ML estimates (not calculations).

We ran ML-r2SCAN+rVV10 shifted to the HSE06 gap on Sr3Al2Sb4 in Pnma and found that its ideal solar cell efficiency for a 0.5 μm thick absorber with direct absorption only is 20.0 %.
When K3BBi2 in Ibam is calculated with ML-r2SCAN+rVV10 shifted to the HSE06 gap, the ideal solar cell efficiency for a 0.5 μm thick absorber with direct absorption only is 23.4 %.
When BaC(BO3)2 in R-3 is calculated with ML-r2SCAN shifted to the HSE06 gap, the ideal solar cell efficiency for a 0.5 μm thick absorber with direct absorption only is 0.0 %.
We ran ML-r2SCAN shifted to the HSE06 gap on KScNbTe3O in P1 and found that its ideal solar cell efficiency for a 0.5 μm thick absorber with direct absorption only is 23.6 %.
When La2(Br2O6)(BrO3)4 in P21/c is calculated with ML-r2SCAN shifted to the HSE06 gap, the ideal solar cell efficiency for a 0.5 μm thick absorber with direct absorption only is 0.0 %.
We ran ML-r2SCAN shifted to the HSE06 gap on Fr2NpF6 in P-3m1 and found that its ideal solar cell efficiency for a 0.5 μm thick absorber with direct absorption only is 0.1 %.
We ran ML-r2SCAN+rVV10 shifted to the HSE06 gap on SiMo2Te6 in P-6m2 and found that its ideal solar cell efficiency for a 0.5 μm thick absorber with direct absorption only is 26.0 %.
When TcBr6 in Pnma is calculated with ML-r2SCAN+rVV10 shifted to the HSE06 gap, the ideal solar cell efficiency for a 0.5 μm thick absorber with direct absorption only is 27.3 %.
We ran ML-r2SCAN shifted to the HSE06 gap on MgSeO4 in Cmcm and found that its ideal solar cell efficiency for a 0.5 μm thick absorber with direct absorption only is 0.0 %.
We ran ML-r2SCAN shifted to the HSE06 gap on Y3AuS6 in P-1 and found that its ideal solar cell efficiency for a 0.5 μm thick absorber with direct absorption only is 24.6 %.
When InSbF4 in Pmn21 is calculated with ML-r2SCAN+U shifted to the HSE06 gap, the ideal solar cell efficiency for a 0.5 μm thick absorber with direct absorption only is 0.2 %.
We ran ML-r2SCAN shifted to the HSE06 gap on AcGaAlH in P3m1 and found that its ideal solar cell efficiency for a 0.5 μm thick absorber with direct absorption only is 10.1 %.
When CsRbNaInCl6 in P21/c is calculated with ML-r2SCAN+rVV10 shifted to the HSE06 gap, the ideal solar cell efficiency for a 0.5 μm thick absorber with direct absorption only is 0.0 %.
When NaCuZnS2 in P3m1 is calculated with ML-r2SCAN shifted to the HSE06 gap, the ideal solar cell efficiency for a 0.5 μm thick absorber with direct absorption only is 19.9 %.
When C22H32ZnN12O10 in Cm is calculated with ML-r2SCAN+rVV10 shifted to the HSE06 gap, the ideal solar cell efficiency for a 0.5 μm thick absorber with direct absorption only is 0.0 %.
We ran ML-r2SCAN+rVV10 shifted to the HSE06 gap on C14H8F5O3PS in P-1 and found that its ideal solar cell efficiency for a 0.5 μm thick absorber with direct absorption only is 0.0 %.
When Ca3InAs3 in Pnma is calculated with ML-r2SCAN shifted to the HSE06 gap + SOC, the ideal solar cell efficiency for a 0.5 μm thick absorber with direct absorption only is 22.6 %.
We ran ML-r2SCAN+U shifted to the HSE06 gap on Ag2UBr6 in C2/m and found that its ideal solar cell efficiency for a 0.5 μm thick absorber with direct absorption only is 3.7 %.
When Nb2Al2As2Pb2O15 in P21 is calculated with ML-r2SCAN shifted to the HSE06 gap, the ideal solar cell efficiency for a 0.5 μm thick absorber with direct absorption only is 0.0 %.
We ran ML-r2SCAN+rVV10 shifted to the HSE06 gap on ZnGeSb2 in I-42d and found that its ideal solar cell efficiency for a 0.5 μm thick absorber with direct absorption only is 13.4 %.
When Cs2HgGeTe4 in I-42m is calculated with ML-r2SCAN shifted to the HSE06 gap, the ideal solar cell efficiency for a 0.5 μm thick absorber with direct absorption only is 15.8 %.
When Ga2TeS2 in I41md is calculated with ML-r2SCAN+rVV10 shifted to the HSE06 gap, the ideal solar cell efficiency for a 0.5 μm thick absorber with direct absorption only is 3.4 %.
We ran ML-r2SCAN shifted to the HSE06 gap on Yb2OsH6 in Fm-3m and found that its ideal solar cell efficiency for a 0.5 μm thick absorber with direct absorption only is 17.0 %.
We ran ML-r2SCAN shifted to the HSE06 gap on LiMgCl3 in R-3 and found that its ideal solar cell efficiency for a 0.5 μm thick absorber with direct absorption only is 0.0 %.
When C20K24Mo2S2O8 in P-1 is calculated with ML-r2SCAN+rVV10 shifted to the HSE06 gap, the ideal solar cell efficiency for a 0.5 μm thick absorber with direct absorption only is 8.1 %.
We ran ML-r2SCAN+rVV10 shifted to the HSE06 gap on Na3CaMn2V3Cl24 in Ama2 and found that its ideal solar cell efficiency for a 0.5 μm thick absorber with direct absorption only is 24.0 %.
When Sr5Mn3O12F in P63/m is calculated with ML-r2SCAN+U shifted to the HSE06 gap, the ideal solar cell efficiency for a 0.5 μm thick absorber with direct absorption only is 0.4 %.
When Sc(SeO3)Cl in Pnma is calculated with ML-r2SCAN+rVV10 shifted to the HSE06 gap, the ideal solar cell efficiency for a 0.5 μm thick absorber with direct absorption only is 0.0 %.
When NiSnCl6 in P-31c is calculated with ML-r2SCAN+U+rVV10 shifted to the HSE06 gap, the ideal solar cell efficiency for a 0.5 μm thick absorber with direct absorption only is 0.0 %.
When Sr3Al3N5 in P-1 is calculated with ML-r2SCAN shifted to the HSE06 gap, the ideal solar cell efficiency for a 0.5 μm thick absorber with direct absorption only is 1.0 %.
We ran ML-r2SCAN shifted to the HSE06 gap on Nb2P4O15 in P-1 and found that its ideal solar cell efficiency for a 0.5 μm thick absorber with direct absorption only is 0.0 %.
We ran ML-r2SCAN+rVV10 shifted to the HSE06 gap on BeAl2Ge2As4 in Pc and found that its ideal solar cell efficiency for a 0.5 μm thick absorber with direct absorption only is 18.0 %.